Machine-learning estimates, not calculations

Calculations on the Ba$_3$MgNb$_2$O$_9$(11$\bar{2}$0)/P$_2$O$_5$(100) interface with surrogate r2SCAN+rVV10 yield a work of separation of 1.2 J/m^2.
Calculations on the fcc Co(111)/Na(110) interface with surrogate r2SCAN+rVV10 yield a work of separation of 1.5 J/m^2.